Values estimated by a neural network for known or invented materials (not calculations).

ML-r2SCAN run on tetragonal Ba₄SbAsO (I4mm) finished: largest clamped film e31f = 0.202 C/m²
ML-r²SCAN+rVV10 run on tetragonal Cs₃InBr₆ (P4₂/m) finished: electron density of states mass = 0.62 m_e